# Estimates from a network trained on simulations (not simulated directly)

When SrS(100) on top of RuAs2(001) is calculated with ML-r²SCAN+rVV10 (remark: this method failed a lab check), the work of separation W_sep is 0.85 J m-2. When ordered Sn0.5Ge0.5N (space group P2_1/m, #11) is calculated with ML-r²SCAN+rVV10, the isotope-pure κph at T = 300 K, averaged over directions (BTE, r2SCAN) is 19.1 W/(m·K). We ran ML-r²SCAN+rVV10 on Fe6Mn3P9O37 (space group P-3m1, #164) and found that its estimated bandgap energy is 0.07 eV. When Sr3SnO(110) on top of Ta2AlC(0001) is calculated with ML-r²SCAN+rVV10 (remark: this method failed a lab check), the work of separation W_sep is 1.35 J m-2. When amorphous Si58Sr38B4 oxynitride with 14% N is calculated with ML-r²SCAN+rVV10 (remark: a learned potential made the glass), the mass density (ρ) is 3.38 g/cm3. We ran ML-r²SCAN+rVV10 on Ti2GaN(0001) on top of CsF(100) (remark: this method failed a lab check) and found that its work of separation W_sep is 0.69 J m-2. We ran ML-r²SCAN on Co31Mn32 (space group Im-3m, #229) and found that its modulus of rigidity (G) is 108 GPa. We ran ML-r²SCAN+rVV10 on Ir(111) on BaWO4(001) (scheelite type) (remark: this method failed a lab check) and found that its work of separation W_sep is 0.74 J m-2.